Please note that all values here are machine-learned estimates of the indicated method's results, not actual calculations or measurements. Some random noise has been added.

Property: vacancy-dopant cluster binding energy (amount by which the neutral cluster lies below all its isolated neutral parts); system: a vacancy whose nearest neighbours include two C and one Te in elemental silicon; ML-estimated HSE06 value: 3.7 eV.
We report the ML-estimated r2SCAN work of adhesion (energy per area to part the interface into relaxed surfaces, leaving the impurity where the energy is lower) for the tantalum (110)-on-BaO-terminated barium titanate (001) (cubic perovskite structure) interface carrying N at 0.83 monolayer coverage (remark: not checked against measurements) as 0.90 J m⁻².
The ML-estimated r²SCAN+rVV10 prediction for the relaxed separation energy per unit area of the niobium (110)/divanadium carbide (111) (ζ-Fe2N structure) boundary decorated with 3/4 ML of O (remark: this method has passed no lab check, and failed one on pairs that react) is 2.7 J m⁻².
Entry for the Mg_Ge–Na_i pair in zinc-blende Si0.5Ge0.5 (an ordered alloy): ML-estimated HSE06 binding energy (positive if they attract) (between neutral defects) = about 1.9 eV.
Density functional theory with ML-estimated r2SCAN puts the separation energy per unit area (after relaxation, impurity kept on the side that minimizes the energy) for lanthanum (111) on Hf-terminated strontium hafnate (010) (orthorhombic perovskite structure) with B at 11.3 atoms per nm² between them (remark: not checked against measurements) at about 0.4 J m⁻².
The ML-estimated r2SCAN best-site segregation energy for one Fe atom in an interstitial position at the interface between Re$_{2}$P and silicon (001) (remark: an idealized interface) is about -2.68 eV.
Within the ML-estimated HSE06 approximation, the binding energy of the complex for neutral pair from neutral constituents (positive = bound) for a vacancy of La next to interstitial W in rhombohedral LaAlO3 (R-3c) takes the value 10.3 eV.
The ML-estimated r²SCAN+rVV10 value of the interfacial work of separation (both surfaces relaxed, impurity retained by the one that binds it more strongly) for a layer of sodium (110) on a substrate of N-terminated tantalum nitride (0001) (tungsten carbide structure) with an amount of Al equivalent to 1.50 ML sandwiched between them (remark: this method has passed no lab check, and failed one on pairs that react) is 1.5 J m⁻².
For the E_bind (positive if bound) for neutral pair from neutral constituents of P on O's site next to interstitial W in cubic Y2O3 (Ia-3), ML-estimated HSE06 yields about 4.78 eV.
Method: ML-estimated r2SCAN; property: energy of segregation (dopant at the optimal interface site minus dopant in the semiconductor); structure: N at a site normally held by Si at the interface of hafnium diboride on silicon (001) (remark: an idealized interface); value: -3.8 eV.
Next is the Sc–Zn complex (Sc$_{i}$–Zn$_{i}$) in 3C-GaP, where ML-estimated HSE06 puts the binding energy (positive if they attract) (between neutral defects) at about 0.9 eV.
Based on ML-estimated r2SCAN, the segregation energy (final minus initial energy as the dopant leaves the semiconductor interior for the best interface site) for S at a site normally held by Ge at the interface that germanium (110) forms with lanthanum (fcc) (remark: an idealized interface) is estimated at -4.0 eV.
For the H_i–W_i center in h-boron nitride (P6_3/mmc, hexagonal), the ML-estimated HSE06 association energy for neutral defects (energy released on pairing) is 2.75 eV.
For bismuth (0001)/cobalt disilicide (111) (fluorite structure) with 8.2 O atoms per square nanometre between film and substrate (remark: not checked against measurements), we find the ML-estimated r2SCAN relaxed separation work (lower of the values for leaving the impurity on the film or on the substrate) to be 0.0 J m⁻².
What does ML-estimated r2SCAN give for the energy of segregation (dopant at the optimal interface site minus dopant in the semiconductor) of an extra Fe atom between lattice sites at the SiGe (110) face beneath a layer of nickel germanide (remark: an idealized interface)? about -2.7 eV.
The table lists the ML-estimated HSE06 binding energy of the complex (neutral pair from neutral constituents, energy cost of separating the pair) for the Mn–Pt complex (Mn(Sr)–Pt(i)) in antiferrodistortive strontium titanium oxide as 2.4 eV.
According to ML-estimated HSE06, the complex binding energy (neutral pair from neutral constituents, > 0 is attractive) for the Cu–Bi complex (Cu(Ge)–Bi(O)) in α-quartz GeO₂ equals about 4.6 eV.
